Calculated results with some random noise added

When the Al–H complex (Al_Si–H_i) in β-silicon nitride [P6_3/m] is calculated with approximate HSE06, the binding energy Eb (energy released on pairing) for neutral defects is 4.36 eV.
We ran approximate HSE06 on the Au–Te complex (Au_Si–Te_Si) in silicon-I and found that its binding energy Eb (energy released on pairing) for neutral defects is 2.24 eV.
When the Na–Na complex (Na_Mg–Na_Mg) in magnesium oxide [Fm-3m] is calculated with approximate HSE06, the binding energy Eb (energy released on pairing) for (Na_Mg–Na_Mg)^{-} formed from Na_Mg^{-} + Na_Mg^{0} is 0.08 eV.
When the Cl–vacancy complex (Cl_Se–V_Se) in 2H-tungsten diselenide [P6_3/mmc] is calculated with approximate HSE06, the binding energy Eb (energy released on pairing) for (Cl_Se–V_Se)^{+} formed from Cl_Se^{+} + V_Se^{0} is -0.35 eV.
We ran approximate HSE06 on the F–Mg complex (F_O–Mg_Sc) in cubic scandium oxide [Ia-3] and found that its binding energy Eb (energy released on pairing) for (F_O–Mg_Sc)^{+} formed from F_O^{+} + Mg_Sc^{0} is 0.27 eV.
We ran approximate HSE06 on the Sn–Sn complex (Sn_Ga–Sn_Ga) in wurtzite gallium nitride [P6_3mc] and found that its binding energy Eb (energy released on pairing) for (Sn_Ga–Sn_Ga)^{+} formed from Sn_Ga^{+} + Sn_Ga^{+} + e⁻ is 0.01 eV.
When the N–Zn complex (N_O–Zn_Ga) in β-gallium oxide is calculated with approximate HSE06 (remark: N_O–Zn_Ga(+6) is lower with its parts further apart; N_O–Zn_Ga(+6) may not be converged), the binding energy Eb (energy released on pairing) for (N_O–Zn_Ga)^{6+} formed from N_O^{4+} + Zn_Ga^{+} + h⁺ is 1.36 eV.
We ran approximate HSE06 on the In–O complex (In_Ga–O_As) in zinc blende gallium arsenide [F-43m] and found that its binding energy Eb (energy released on pairing) for neutral defects is 0.12 eV.
We ran approximate HSE06 on Ga on Al's site next to Zn on Al's site in wurtzite AlN [P63mc] and found that its binding energy Eb (energy released on pairing) for (Ga_Al–Zn_Al)^{0} formed from Ga_Al^{0} + Zn_Al^{0} is 0.03 eV.
When the F–La complex (F_O–La_Zr) in monoclinic zirconia [P2_1/c] is calculated with approximate HSE06, the binding energy Eb (energy released on pairing) for (F_O–La_Zr)^{+} formed from F_O^{+} + La_Zr^{0} is 0.36 eV.
We ran approximate HSE06 on Sn on In's site next to a vacancy of Ga in CuAu-I ordered InGaAs2 [P-4m2] (an ordered alloy) (remark: Sn_In–v_Ga can rearrange into a lower defect; v_Ga can rearrange into a lower defect) and found that its binding energy Eb (energy released on pairing) for (Sn_In–V_Ga)^{-} formed from Sn_In^{+} + V_Ga^{2-} is 0.82 eV.
When the Al–O complex (Al_B–O_N) in h-boron nitride [P6_3/mmc] is calculated with approximate HSE06, the binding energy Eb (energy released on pairing) for (Al_B–O_N)^{+} formed from Al_B^{0} + O_N^{+} is 0.73 eV.
We ran approximate HSE06 on N on O's site next to a vacancy of O in bixbyite In2O3 [Ia-3] (remark: the host may rearrange around N_O–v_O(+6); N_O–v_O(+6) may not be converged) and found that its binding energy Eb (energy released on pairing) for (N_O–V_O)^{6+} formed from N_O^{4+} + V_O^{2+} is -1.99 eV.
We ran approximate HSE06 on the B–vacancy pair (B_Ge–V_Ge) in germanium-I and found that its binding energy Eb (energy released on pairing) for (B_Ge–V_Ge)^{-} formed from B_Ge^{-} + V_Ge^{0} is -0.2 eV.
We ran approximate HSE06 on the H–O complex (H_i–O_i) in IGZO [P2/m] (an ordered alloy) and found that its binding energy Eb (energy released on pairing) for EF at the VBM is -0.4 eV.
When the C–Ge complex (C_Al–Ge_Al) in alpha-alumina [R-3c] is calculated with approximate HSE06, the binding energy Eb (energy released on pairing) for (C_Al–Ge_Al)^{2+} formed from C_Al^{+} + Ge_Al^{+} is 0.26 eV.
When Hf on Ge's site next to Si on Ge's site in α-quartz GeO2 [P3121] is calculated with approximate HSE06, the binding energy Eb (energy released on pairing) for (Hf_Ge–Si_Ge)^{0} formed from Hf_Ge^{0} + Si_Ge^{0} is -0.33 eV.
When the C–P complex (C_S–P_S) in molybdenite (molybdenum disulfide) [P6_3/mmc] is calculated with approximate HSE06, the binding energy Eb (energy released on pairing) for neutral defects is 0.95 eV.
When the Al–Mg complex (Al_Hf–Mg_Hf) in monoclinic hafnium oxide is calculated with approximate HSE06 (remark: the host may rearrange around Al_Hf–Mg_Hf(0)), the binding energy Eb (energy released on pairing) for (Al_Hf–Mg_Hf)^{0} formed from Al_Hf^{0} + Mg_Hf^{0} is 1.28 eV.
When Hf on Y's site next to Hf on Y's site in cubic Y2O3 [Ia-3] is calculated with approximate HSE06, the binding energy Eb (energy released on pairing) for Fermi level at the host's own trapped hole's level is -0.29 eV.
We ran approximate HSE06 on Al on Hf's site next to Mg on Hf's site in HfZrO4 [Pc] (an ordered alloy) and found that its binding energy Eb (energy released on pairing) for EF at midgap is 0.15 eV.
When F on O's site next to a vacancy of Be in wurtzite BeO [P63mc] is calculated with approximate HSE06, the binding energy Eb (energy released on pairing) for (F_O–V_Be)^{+} formed from F_O^{+} + V_Be^{0} is 1.39 eV.
When the N–F complex (N_O–F_i) in α-quartz silica is calculated with approximate HSE06 (remark: N_O–F_i can rearrange into a lower defect; F_i can rearrange into a lower defect), the binding energy Eb (energy released on pairing) for EF at the CBM is -0.88 eV.
When the B–C complex (B_Si–C_Si) in zinc blende Si0.5Ge0.5 (an ordered alloy) is calculated with approximate HSE06 (remark: B_Si–C_Si(-1) can rearrange into a lower defect; B_Si(-1) can rearrange into a lower defect; C_Si(0) can rearrange into a lower defect), the binding energy Eb (energy released on pairing) for (B_Si–C_Si)^{-} formed from B_Si^{-} + C_Si^{0} is -0.29 eV.
When Al on Zn's site next to Cu on Zn's site in wurtzite ZnO [P63mc] is calculated with approximate HSE06, the binding energy Eb (energy released on pairing) for neutral defects is -0.19 eV.
When Sn on C's site next to interstitial C in C [Fd-3m] is calculated with approximate HSE06 (remark: Sn_C–C_i(0) may not be converged), the binding energy Eb (energy released on pairing) for (Sn_C–C_i)^{0} formed from Sn_C^{0} + C_i^{0} is 2.29 eV.
We ran approximate HSE06 on Al on Si's site next to Al on Si's site in 4H-SiC [P63mc] and found that its binding energy Eb (energy released on pairing) for EF at the CBM is -0.61 eV.